crystal	symmetry	system	method	remark	result
LaPd5/3C-SiC(001)	-	-	ML-r²SCAN	-	areal energy density of the interface 0.6 J m-2
BaSe2	C2/c, #15	-	ML-HSE06	-	estimated energy gap 1.5 eV
BaCa5Te6	C2/m, #12	niobium incorporated on the tellurium sublattice	ML-r2SCAN+rVV10 with HSE06 band edges	further charges may be stable	E(1+/0) - E_VBM 0.9 eV
zinc-blende MgTe	-	hydrogen in an interstitial position	an ML model of the study of a defect (r2SCAN, against HSE06's band edges)	further charges may be stable	defect formation energy E_f (EF at midgap, most favorable chemical potentials) 2.0 eV
LiHoCdP2	P-421c	Ge on P's site	ML-HSE06	further charges may be stable; 4f levels left out	E(0/1-) - E_VBM 0.2 eV
BeZn3Ge8B8O32	I4, #79	-	ML-r2SCAN+U	-	mh* 7 m0
monolayer WSe2 with an a-TaAlO4 overlayer	-	-	ML-r2SCAN with hybrid band edges	a learned potential made the glass; this method failed a lab check	conduction band offset (TaAlO4 minus WSe2) 0.8 eV
P-3m1 Ge2Sb2Te5(0001) on I41/a SrZnF4(112)	-	-	ML-r2SCAN+rVV10	this method failed a lab check	interfacial work of separation 0.3 J m-2
CaAlMg	P-6m2, #187	single Al ↔ Mg site swap, charge: 0	ML-r²SCAN	-	formation energy of a close antisite pair 0.3 eV
orthorhombic HfSi(001)/cubic PbSe(111)	-	-	ML-r2SCAN+rVV10	this method failed a lab check	interfacial work of separation 1.1 J m-2
W5Ga2Ni	I4/mcm, #140	-	ML-revTPSS	-	estimated energy gap 0.0 eV
PdTi8As4Te8	R-3m, #166	-	ML-r²SCAN	-	bare plasma frequency ωpl 2.4 eV